Every entry in this file is a machine-learned estimate of what the listed functional would return, not a calculated or measured result. Some random noise has been added.

ML-estimated HSE06 predicts the binding energy (cost of moving the two defects far apart, all species neutral) for the first-neighbour pair formed by a single Ag interstitial and vanadium at an interstitial site in SiGe (F-43m) to be 0.7 eV.
The short answer is that the ML-estimated HSE06 pair binding energy for the nearest-neighbour configuration of H on the O sublattice and Sb on the O sublattice in CeO2 (Fm-3m) (remark: all defects neutral) is about -0.33 eV.
The ML-estimated r2SCAN value of the segregation energy (best interface site versus semiconductor bulk, negative values favour pile-up) for a single Cl interstitial at the interface between Mg and Si(110) (remark: an idealized interface) is -5.2 eV.
Evaluating the relaxed adhesion energy (work per area to split the interface, minimized over which surface keeps the impurity) for Al(111)/HfSi2(101) (C49 structure) with 6.7e14 atoms/cm² of F between film and substrate (remark: not checked against measurements) with ML-estimated r2SCAN gives about 0.8 J/m².
With the ML-estimated r2SCAN+rVV10 functional, the relaxed interfacial work of separation for the Ba(110)/B-ended VB2(0001) (aluminium diboride structure) junction incorporating 0.83 ML of S (remark: this method has passed no lab check, and failed one on pairs that react) works out to 2.6 J/m².
